Machine-learning estimates, not calculations

| Formula | Symmetry | System | Theory | Remark | Result |
|---|---|---|---|---|---|
| Al1 N1 | - | Mo diffusing interstitially, charge state +1 | estimated r2SCAN | - | migration barrier 2.03 eV |
| alpha-quartz SiO2 | - | K in an interstitial position neighboring a K substitutional on Si | surrogate HSE06 | - | binding energy (positive if they attract) (K_Si(-1) + K_i(+1) → K_Si–K_i(0)) 2.51 eV |
| 4H-SiC | P63mc | Ga on Si's site next to Pd on Si's site | ML-predicted HSE06 | - | binding energy (positive if they attract) (Ga_Si(-1) + Pd_Si(0) → Ga_Si–Pd_Si(-1)) 0.06 eV |
| monoclinic ZrO2 | P21/c | La substitutional on Zr neighboring a Cd substitutional on Zr | ML-predicted HSE06 | - | binding energy (positive if they attract) (Cd_Zr(0) + La_Zr(-1) → Cd_Zr–La_Zr(-1)) 0.87 eV |
| Al2 O3 | R-3c | V_O-mediated I_O diffusion, corundum, charge state +3 | ML-predicted r2SCAN | - | migration barrier 2.86 eV |
| As1 Ga1 | - | La substitutional on Ga neighboring an Ag substitutional on Ga | ML-HSE06 | shallow levels aren't counted | transition level above valence band (0/-1) 0.3 eV |
| Cd1 Te1 | - | Ru diffusing interstitially, charge state +2 | ML-r2SCAN | - | migration barrier 0.85 eV |
| m-HfO2 | - | Nb substitutional on Hf neighboring an In substitutional on Hf | ML-estimated HSE06 | - | binding energy (positive if they attract) (In_Hf(-1) + Nb_Hf(+1) → In_Hf–Nb_Hf(0)) 0.34 eV |
| cubic BAs | - | W substitutional on B neighboring a C substitutional on As | ML-HSE06 | shallow levels aren't counted | transition level above valence band (+2/+1) 0.72 eV |
| beta-Ga2O3 | C2/m | W substitutional on Ga neighboring an Al substitutional on Ga | ML-predicted HSE06 | - | binding energy (positive if they attract) (Al_Ga(0) + W_Ga(+3) → Al_Ga–W_Ga(+3)) -0.05 eV |
| fluorite CeO2 | - | N in an interstitial position neighboring a Sr substitutional on Ce | estimated HSE06 | - | binding energy (positive if they attract) (Sr_Ce(-2) + N_i(+1) → Sr_Ce–N_i(-1)) 0.82 eV |
| rhombohedral LaAlO3 | R-3c | Fe in an interstitial position neighboring a W substitutional on Al | ML-predicted HSE06 | - | binding energy (positive if they attract) (between neutral defects) 0.62 eV |
| Ge | - | Cl in an interstitial position neighboring a substitutional P dopant | surrogate HSE06 | - | binding energy (positive if they attract) (P_Ge(+1) + Cl_i(+1) → P_Ge–Cl_i(+2)) -0.05 eV |
| cubic diamond (C) | - | substitutional Te dopant neighboring a substitutional As dopant | surrogate HSE06 | - | binding energy (positive if they attract) (Fermi level at the conduction band's bottom) 1.7 eV |
| Ga1 N1 | - | Y substitutional on Ga neighboring a F substitutional on N | ML-predicted HSE06 | - | binding energy (positive if they attract) (F_N(+2) + Y_Ga(0) → F_N–Y_Ga(+2)) 0.51 eV |
| Mg1 O1 | - | Zn substitutional on Mg neighboring a S substitutional on O | surrogate HSE06 | shallow levels aren't counted | transition level above valence band (+4/+2) 0.26 eV |
| Si | - | interstitial Si neighboring a substitutional Ti dopant | ML-HSE06 | shallow levels aren't counted | transition level above valence band (+2/0) 0.71 eV |
| Ge1 O2 | P3121 | Co diffusing interstitially, α-quartz, charge state 0 | ML-predicted r2SCAN | - | migration barrier 0.26 eV |
| In1 P1 | - | vanadium in an interstitial position neighboring a N substitutional on P | ML-predicted HSE06 | shallow levels aren't counted | transition level above valence band (+3/+2) 0.31 eV |
| 2H-MoS2 | - | Se substitutional on S neighboring a S-on-Mo antisite defect | estimated HSE06 | - | binding energy (positive if they attract) (S_Mo(-2) + Se_S(0) → S_Mo–Se_S(-2)) 0.1 eV |
| bixbyite In2O3 | Ia-3 | interstitial K next to interstitial Mn | ML-estimated HSE06 | shallow levels aren't counted | transition level above valence band (+4/+3) 0.94 eV |
| β-Si3N4 | - | Si-on-N antisite defect neighboring an In substitutional on Si | ML-HSE06 | - | binding energy (positive if they attract) (between neutral defects) 3.98 eV |
| sphalerite (ZnS) | - | Li in an interstitial position neighboring a C substitutional on Zn | ML-estimated HSE06 | shallow levels aren't counted | transition level above valence band (+3/+1) 1.01 eV |
| TiO2 | P42/mnm | Ru migration by the interstitial mechanism, rutile, charge +3 | ML-estimated r2SCAN | - | migration barrier 1.96 eV |